ML estimates for known or invented materials:

Q: What does ML-r2SCAN+rVV10 give for single-layer gallium selenide in contact with gold(111)?
A: The ideal work of separation (unrelaxed) is 0.5 J m⁻².

Q: What does ML-r2SCAN+rVV10 give for single-layer hafnium diselenide in contact with Pt₃Sn(111)?
A: The ideal work of separation (unrelaxed) is 0.8 J m⁻².

Task: estimate the ML-r2SCAN+rVV10 result for monolayer ZrNCl on NiTe2.
Answer: ideal work of separation (unrelaxed) 0.2 J m⁻²

Task: estimate the ML-r2SCAN+rVV10 result for single-layer MoSi₂N₄ in contact with antimony(011̄2).
Answer: ideal work of separation (unrelaxed) 0.3 J m⁻²

Q: What does ML-r2SCAN+rVV10 give for single-layer tin selenide in contact with tantalum carbide (100)?
A: The ideal work of separation (unrelaxed) is 0.9 J m⁻².

Task: estimate the ML-r2SCAN+rVV10 result for monolayer HfSe2 on TaN(110).
Answer: ideal work of separation (unrelaxed) 1.6 J m⁻²

Q: What does ML-r2SCAN+rVV10 give for monolayer ZrS3 on MoSi2(110)?
A: The ideal work of separation (unrelaxed) is 1.5 J m⁻².

Task: estimate the ML-r2SCAN+rVV10 result for single-layer hafnium diselenide in contact with chromium(110).
Answer: ideal work of separation (unrelaxed) 1.9 J m⁻²